Properties predicted by machine learning for materials that may not exist (not simulated directly)

ML-r2SCAN+rVV10 shifted to the HSE06 gap run on CsLi2BaCl5 (P4/mmm, no. 123) finished: index of refraction along c at a wavelength of 589 nm = 1.69
ML-r2SCAN shifted to the HSE06 gap run on MgAg2TiS4 (I222) finished: index of refraction along c at a wavelength of 589 nm = 3.04